Properties predicted by machine learning for materials that may not exist

According to ML-hybrid DFT (HSE06), KTcO2Cl4 (space group P21/c, No. 14) has a predicted band gap of 2.5 eV.

According to an ML model of the study of adsorption in HSE06+D4 (starting from r2SCAN's structures), Ge6N5(1 0 -1) surface (space group C2/m, No. 12) has an adsorption energy of S by HSE06+D4 of -0.7 eV.

At the ML-DFT (r2SCAN) level, a neutral Rh vacancy in Y4Rh3Pt9 (space group Pm-3m) (Rh-rich) shows a defect formation energy of 0.8 eV.

According to ML-DFT (r2SCAN), MgTiMoO6 (space group Cccm) has a mean electron mass of 1.8 electron masses.

At the ML-r2SCAN+rVV10 with HSE06 band edges level, P63/mmc Hf(0001) on P63/mmc Zr2N2S(0001) (remark: this method failed a lab check) shows an electron barrier of -0.3 eV.

According to ML-r2SCAN with HSE06 band edges, CaMg2 on diamond(001) (remark: this method failed a lab check) has an electron barrier of 4.4 eV.

According to ML-r2SCAN+rVV10, bilayer NaOH (remark: this method failed a lab check) has a work of separation of 0.38 J/m².

According to ML-r2SCAN+rVV10 with HSE06 band edges, P63/mmc WSe2(0001) on I-42d CuInS2(110) has a valence offset (film less substrate) of 0.5 eV.